Estimated by a model fitted to DFT

SiC (space group P63mc), vacancy-assisted Cl on C sites (with V_C) with charge -1, 4H; ML-predicted r2SCAN; long-range migration barrier 3.93 eV
alpha-quartz SiO2, Na on Si's site next to a vacancy of O; ML-estimated HSE06; binding energy (positive if they attract) (Na_Si(-1) + v_O(0) → Na_Si–v_O(-1)) 5.06 eV